At the ML-r2SCAN+rVV10 with HSE06 band edges level, S vacancy in MoSeS in R3m (in the growth that favours it most) (remark: further charges may be stable) shows an E_form (EF at midgap) of 1.74 eV.

According to ML-HSE06 hybrid DFT, MgF₂ in P4₁2₁2 has an estimated band gap of 9.21 eV.

According to ML-r2SCAN+U, CuMnCoF₆ in C2/c (300 K) has an isotopically pure κph of 2.39 W/m·K.

According to ML-r2SCAN meta-GGA, a HfW₂ contact to zinc sulfide (001) has an interfacial energy of 0.46 J m-2.